Estimated by a model fitted to DFT

With estimated HSE06 hybrid DFT, we obtain for interstitial Li next to interstitial Li in α-quartz SiO2 (P3221) a pair binding energy for Li$_{i}^{+}$ + Li$_{i}^{+}$ → (Li$_{i}$–Li$_{i}$)$^{2+}$ (energy cost of separating the pair) of -1.17 eV.
With ML-estimated HSE06 hybrid DFT, we obtain for the Se$_{Si}$-Li$_{i}$ associate in diamond cubic Si (Fd$\bar{3}$m) a pair binding energy for Se$_{Si}^{0}$ + Li$_{i}^{+}$ → (Se$_{Si}$–Li$_{i}$)$^{+}$ (energy cost of separating the pair) of 0.49 eV.
With ML-predicted HSE06 hybrid DFT, we obtain for the Fe$_{C}$-Cu$_{i}$ associate in beta-SiC (remark: shallow levels aren't counted) a (2+/+) thermodynamic transition level above the valence band edge of 0.71 eV.
With ML-predicted HSE06 hybrid DFT, we obtain for migration of the bromine interstitial in AlN (P6$_3$mc) (wurtzite, 3+ charge state) a migration barrier of 2 eV.
Calculations on diffusion of the Cl$_{O}$-V$_{O}$ complex in La$_2$O$_3$ (P$\bar{3}$m1) (hexagonal, 1+ charge state) with ML-predicted r2SCAN meta-GGA yield a migration barrier of 2.62 eV.
Calculations on the C$_{Ga}$-Na$_{i}$ associate in wurtzite GaN (P6$_3$mc) with ML-estimated HSE06 hybrid DFT (remark: shallow levels aren't counted) yield a (2+/0) thermodynamic transition level above the valence band edge of 2.82 eV.
Calculations on C migration by the interstitial mechanism in GeO2 (P3121) (α-quartz, charge 0) with ML-predicted r2SCAN meta-GGA yield a migration barrier of 2.29 eV.
Calculations on the Be$_{Al}$-Re$_{Al}$ associate in sapphire (Al$_2$O$_3$) with ML-predicted HSE06 hybrid DFT yield a pair binding energy for Be$_{Al}^{-}$ + Re$_{Al}^{+}$ → (Be$_{Al}$–Re$_{Al}$)$^{0}$ (energy cost of separating the pair) of 0.72 eV.
Calculations on the Cu$_{i}$-Li$_{i}$ associate in anatase TiO$_2$ (I4$_1$/amd) with ML-HSE06 hybrid DFT yield a pair binding energy for Cu$_{i}^{+}$ + Li$_{i}^{+}$ → (Cu$_{i}$–Li$_{i}$)$^{2+}$ (energy cost of separating the pair) of 0.04 eV.
Calculations on diffusion of the Zn$_{Zr}$-V$_{Zr}$ complex in ZrO$_2$ (P2$_1$/c) (monoclinic, 4- charge state) with ML-predicted r2SCAN meta-GGA yield a migration barrier of 2.63 eV.
With estimated HSE06 hybrid DFT, we obtain for Ge on In's site next to a vacancy of In in zinc-blende InP (F-43m) a pair binding energy for Ge$_{In}^{+}$ + V$_{In}^{-}$ → (Ge$_{In}$–V$_{In}$)$^{0}$ (energy cost of separating the pair) of 0.5 eV.
Calculations on the Si$_{C}$-C$_{i}$ associate in C (Fd$\bar{3}$m) with surrogate HSE06 hybrid DFT yield a pair binding energy for neutral pair from neutral constituents (energy cost of separating the pair) of 1.21 eV.